Estimates from a network trained on simulations for materials that may not exist.

orthorhombic Pt₂ScSr₂ [Immm], (0 1 0) face by ML-DFT (r2SCAN) => work function 2.66 eV
rhombohedral In₆As₉O₅ [R3̄c], (022̄1) face by ML-DFT (r2SCAN) => work function 4.92 eV
Ta3Ti10In2B22 [Fmm2], (130) surface by ML-DFT (r2SCAN) => work function 4.26 eV
orthorhombic Ga₂Fe₃Mn [Cmmm], (0 1 0) face by ML-DFT (r2SCAN) => work function 4.52 eV